{"compound": "BaSe (100) grown on Zn₂SnO₄ (100) [spinel (110)]", "method": "ML-r²SCAN+rVV10", "remark": "this method failed a lab check", "work of separation [J/m²]": 1.11}